Calculated results with some random noise added

approximate HSE06 run on baddeleyite-type HfO2, defect pair of a barium dopant on a hafnium site and a lithium interstitial (remark: the host may rearrange around Ba_Hf(0)) finished: binding energy (energy cost of separating the pair) for neutral defects = 4.6 eV